Approximate values from a learned model for materials that may not exist (not simulated directly):

[ML-r2SCAN shifted to the HSE06 gap] AlF4 [Fdd2]: estimated offset of the absorption onset above the band gap = 0.096 eV
[ML-r2SCAN shifted to the HSE06 gap] RaRh4S8 [C2/m]: estimated offset of the absorption onset above the band gap = 0.230 eV
[ML-r2SCAN shifted to the HSE06 gap] Tl2AcPu3O12 [R-3m]: estimated offset of the absorption onset above the band gap = 0.126 eV
[ML-r2SCAN+U+rVV10 shifted to the HSE06 gap] Ce3CCl5 [C2/c]: estimated offset of the absorption onset above the band gap = 0.041 eV
[ML-r2SCAN+U shifted to the HSE06 gap] Sr3LaMnCrO8 [Amm2]: estimated offset of the absorption onset above the band gap = 0.495 eV
[ML-r2SCAN shifted to the HSE06 gap] La2ZnZrO6 [R-3]: estimated offset of the absorption onset above the band gap = 0.189 eV
[ML-r2SCAN+rVV10 shifted to the HSE06 gap] C12H24Br2GeN24O6 [P-1]: estimated offset of the absorption onset above the band gap = 0.070 eV
[ML-r2SCAN shifted to the HSE06 gap] SrK4Cu3F12 [Im-3]: estimated offset of the absorption onset above the band gap = 0.321 eV